Rough figures, taken from calculations and perturbed at random

approximate HSE06 gives the N_O substitutional defect immediately neighbouring the In-on-Ga substitution in beta-Ga2O3 (C2/m) an energy gain upon In_Ga(0) + N_O(0) → In_Ga–N_O(0) of -0.23 eV.
approximate HSE06 predicts that a single Mg atom replacing Hf and the C_O substitutional defect side by side in HfO2 (Pca21) (remark: the host may rearrange around C_O(+6); C_O(+6) may not be converged; the host may rearrange around Mg_Hf(+1)) has a binding energy (positive if they attract) (Fermi level at the host's own trapped hole's level) of 0.92 eV.